Estimates, from a fitted model

ML-estimated polycrystalline Young's modulus [GPa]:
CaCuGe0.95Si0.05: 101
MnAl2Si2: 209
SrGd2Sc2O7: 201
europium disilicate: 151
Ta0.78Zr0.22C: 496
Mn3Co0.95Cu0.05N0.74 [Pm-3m, no. 221]: 220
Ce2Sn8Rh: 91
VN0.44C0.44: 432